# Properties predicted by machine learning (not simulated directly)

formula  symmetry  system  theory  result
Hf₃CuW₁₀  P4  -  ML-r²SCAN  room-temperature resistivity 15.9 μΩ·cm
SrGe₂P₂  P4₂mc  pair of Sr_Ge and Ge_Sr antisite defects, charge: 0  ML-r²SCAN  energy cost of swapping two nearby atoms 3.36 eV
Be₅Au/Si(110) contact  -  -  ML-r²SCAN  areal energy density of the interface 0.93 J m⁻²
Co₄Ni₂Rh₃Se₁₂  P3  (0001)-oriented surface  ML-r2SCAN+rVV10  workfunction 5.15 eV
Y₄HfSc₄N₇  Fmm2  -  ML-GGA-PBEsol  B0 153 GPa
Er/AlGaN₂(10-10) contact  -  -  ML-r²SCAN  areal energy density of the interface -2.57 J m⁻²
LiMn3Ge2O6  C2/m  -  ML-HSE  estimated energy band gap 1.90 eV
Sn₂OIF  P2₁/c  -  ML-r²SCAN  high-frequency dielectric constant ε∞ 5.32